Estimates, from a fitted model

# ML-estimated atomic volume [Å³]; ML-estimated thermal conductivity k [W/(m K)]
Na3NiS2 21 2.2
Cu3NaSe8Sr2Ti3 21 0.72
Co4Ge14Yb5 17.7 12
Ag2O3Zr 14.1 1.5
Er2MnS4 24 2.9
C2H7Bi7P2FCl 18.9 1.1
Li2Co3GaO8 9.7 3.8
GaCuCBr4O 28 1.0
PdBiNi (P63/mmc) 17.0 16
Cu3NaS5Sr2 19.9 1.1
AgF2KMg2O10Si4 12.7 2.1
O9Tb3WY 13.2 1.5
Cu2Se4SnSr 25 0.9
GdK3P2S8 26 0.9
IrMgY4 27 1.1
Eu2CuGe2O7 14.3 3.4
Cl3GaO6SZr2 18.5 2.1
F8NiRh2 11.7 3.4
RhSi2 14.7 42
B15CaO30Rb7Y2 14.3 2.0
AgKLiS3 23 0.8
La2TeAu2SO2 20 1.3
K3O4PbRb 21 1.2
SrCa3F8 14.1 4.2